Estimates, from a fitted model

Columns: ML-estimated band gap [electronvolts]; ML-estimated highest zone-centre phonon frequency [cm⁻¹]; ML-estimated Debye temperature [K]; ML-estimated enthalpy of formation [eV/atom]
Na2TiWO6: 3.09 898 482 -2.6
TmY0.8Gd1.2ClO4: 5.21 654 353 -3.7
CrCo(SbO3)2 (R3c): 2.12 742 380 -1.7
Sb2Se2.7S0.3: 1.17 257 177 -0.26
Na2Al2Sb2O7: 4.04 835 341 -2.4
EuCu2GeS3Se: 2.18 378 263 -1.0
RuSi0.23Ge0.77: 0.17 396 393 -0.43
Sr3Se3BrO8: 4.32 786 282 -2.1